Surrogate-model predictions

As on C's site next to Ti on Si's site in 4H-SiC was studied in surrogate HSE06, where its pair binding energy at total charge +1 equals 0.46 eV.
An interstitial Li atom paired with the Cu_Ga substitutional defect at nearest-neighbour distance in wurtzite GaN was studied in ML-HSE06, where its binding energy (Fermi level at mid-gap) equals 1.43 eV.
Interstitial Cr next to interstitial O in cubic GaAs was studied in ML-estimated HSE06, where its fixed-charge binding energy (q = +2) equals 0.42 eV.
Within surrogate HSE06, a nearest-neighbor pair of a N interstitial and B substituting for Ga in β-Ga2O3 is found to have a binding energy, neutral complex from neutral partners of 0.84 eV.
An iron interstitial next to an iron interstitial in silicon was studied in ML-predicted HSE06, where its binding energy (positive if they attract) (Fe_i(0) + Fe_i(0) → Fe_i–Fe_i(0)) equals 0.35 eV.
Within ML-estimated HSE06, a N_O substitution paired with interstitial fluorine in HfZrO4 [Pc] (an ordered alloy) is found to have a complex binding energy, N_O(+4) + F_i(0) → N_O–F_i(+4) of 1.99 eV.
Within ML-predicted HSE06, a single W atom replacing La directly beside one Ni atom in place of a host Al atom in rhombohedral LaAlO3 is found to have a reaction energy gain for Ni_Al(-1) + W_La(+1) → Ni_Al–W_La(0) of 0.47 eV.
Within ML-predicted HSE06, titanium substituting for strontium paired with zinc substituting for titanium in tetragonal SrTiO3 [I4/mcm] is found to have a binding energy of the complex formed via Ti_Sr(+2) + Zn_Ti(0) → Ti_Sr–Zn_Ti(+2) of 0.35 eV.
The nearest-neighbour configuration of the C interstitial and Mo substituting for Zr in monoclinic ZrO2 [P21/c] was studied in ML-HSE06, where its binding energy (positive if they attract) (Mo_Zr(0) + C_i(-2) → Mo_Zr–C_i(-2)) equals 0.86 eV.
S in place of one O atom paired with interstitial Cu in θ-Al2O3 was studied in ML-predicted HSE06, where its binding energy evaluated at mid-gap equals 0.51 eV.
A complex of tellurium replacing a nitrogen atom and substitutional yttrium on the aluminum sublattice in wurtzite AlN was studied in surrogate HSE06, where its fixed-charge binding energy (q = +2) equals 0.51 eV.
A single Na atom replacing Hf immediately neighbouring one Ti atom in place of a host Hf atom in monoclinic HfO2 was studied in estimated HSE06, where its stabilization energy of the pair in Na_Hf(-3) + Ti_Hf(-1) → Na_Hf–Ti_Hf(-4) equals -0.48 eV.
Within ML-predicted HSE06, In on Si's site next to O on N's site in beta-Si3N4 [P63/m] is found to have an energy gain upon In_Si(-1) + O_N(+1) → In_Si–O_N(0) of 1.43 eV.
The nearest-neighbour configuration of one Ca atom in place of a host Zn atom and B occupying one Zn site in wurtzite ZnO was studied in estimated HSE06, where its binding energy with pair and constituents neutral equals 0.29 eV.
Within ML-HSE06, F on O's site next to La on Si's site in orthorhombic Si2N2O is found to have an equilibrium binding energy at the conduction band's bottom of 0.36 eV.
An extra, interstitial F atom beside substitutional Lu on the B sublattice in h-BN [P63/mmc] was studied in ML-estimated HSE06, where its energy gain upon Lu_B(0) + F_i(-1) → Lu_B–F_i(-1) equals 1.5 eV.
Within surrogate HSE06, a complex of Al at a site normally held by Ca and one As atom in place of a host Ca atom at nearest-neighbour separation in fluorite CaF2 is found to have a pair binding energy at total charge 0 of 0.9 eV.
Within estimated HSE06, the F_i defect directly beside one Si atom in place of a host C atom in C [Fd-3m] is found to have a E_B (neutral) of 0.55 eV.
Within ML-estimated HSE06, substitutional N on the S site as a nearest neighbour of the Ba_W substitutional defect in 2H-WS2 is found to have an energy gain upon Ba_W(-2) + N_S(-1) → Ba_W–N_S(-3) of -0.51 eV.
Within ML-predicted HSE06, F on the O site next to interstitial K in α-quartz SiO2 is found to have a binding energy (positive if they attract) (F_O(+1) + K_i(+1) → F_O–K_i(+2)) of -0.86 eV.
Within ML-HSE06, a complex of substitutional Mg on the Zn sublattice and Mn in place of one Zn atom in ZnTe [F-43m] is found to have a binding energy (positive if they attract) (Mg_Zn(0) + Mn_Zn(0) → Mg_Zn–Mn_Zn(0)) of 0.11 eV.
Substitutional C on the O site next to an empty Cu lattice site in cuprite (Cu2O) was studied in ML-predicted HSE06, where its complex binding energy for total charge -2 equals -0.39 eV.
Lanthanum at a zirconium site next to rhenium replacing a silicon atom in ZrSiO4 [I41/amd] was studied in ML-HSE06, where its binding energy associated with La_Zr(-1) + Re_Si(0) → La_Zr–Re_Si(-1) equals 0.28 eV.
The Zn_Si-H_i pair in hafnon, HfSiO4 was studied in surrogate HSE06, where its pair binding energy at total charge -1 equals 1.57 eV.